ML estimates for known or invented materials:

When LaBr₃(10-11) covered by Li₂S(111) is calculated with ML-r²SCAN+rVV10 with HSE06 band edges, the valence-band edge of Li₂S above that of LaBr₃ is 2.14 eV.